Ga3Am2YbC3S3 [I4mm]; ML-r2SCAN; unscreened plasma energy of free electrons 1.25 eV
AlMn2Y5 [I4/mmm]; ML-r2SCAN; unscreened plasma energy of free electrons 2.09 eV